Machine-learning estimates, not calculations

[estimated HSE06] wurtzite ZnO (space group P63mc), Ge on Zn's site next to interstitial C (remark: shallow levels aren't counted): transition level above valence band (+1/0) = 2.19 eV
[estimated HSE06] wurtzite AlN (space group P63mc, No. 186), Ag–Hf complex (AgAl–HfAl) (remark: shallow levels aren't counted): transition level above valence band (0/-1) = 1.72 eV
[ML-estimated HSE06] α-Al2O3 (space group R-3c, No. 167), Ge–Li complex (GeAl–LiAl) (remark: shallow levels aren't counted): transition level above valence band (-1/-3) = 6.52 eV
[ML-estimated HSE06] bromellite (BeO), Lu–Mo complex (LuBe–MoBe) (remark: shallow levels aren't counted): transition level above valence band (+1/0) = 7.01 eV
[estimated HSE06] monoclinic HfO2 (space group P21/c, No. 14), As–Cu complex (As_O–Cu_i) (remark: shallow levels aren't counted): transition level above valence band (+6/+5) = 1.41 eV
[ML-HSE06] 2H-WS2 (space group P63/mmc), Mo on W's site next to Zn on W's site (remark: shallow levels aren't counted): transition level above valence band (-1/-2) = 0.72 eV
[surrogate HSE06] cubic diamond (C), Ge–H complex (GeC–HC) (remark: shallow levels aren't counted): transition level above valence band (0/-1) = 0.66 eV
[ML-predicted HSE06] HfO4Zr (space group Pc, No. 7), Ga–Co complex (Ga_Hf–Co_i), an ordered alloy (remark: shallow levels aren't counted): transition level above valence band (-2/-3) = 5.37 eV
[estimated HSE06] CaF2 (space group Fm-3m, No. 225), P–Be complex (P_Ca–Be_i) (remark: shallow levels aren't counted): transition level above valence band (+4/+3) = 2.23 eV
[ML-HSE06] monoclinic O2Zr (space group P21/c, No. 14), C–Ni complex (CO–NiZr) (remark: shallow levels aren't counted): transition level above valence band (-2/-4) = 3.79 eV
[estimated HSE06] bixbyite In2O3 (space group Ia-3, No. 206), As–Hf complex (AsO–HfIn) (remark: shallow levels aren't counted): transition level above valence band (+2/0) = 1.63 eV
[ML-estimated HSE06] rutile GeO2, P–S complex (PO–SO) (remark: shallow levels aren't counted): transition level above valence band (+3/+1) = 1.34 eV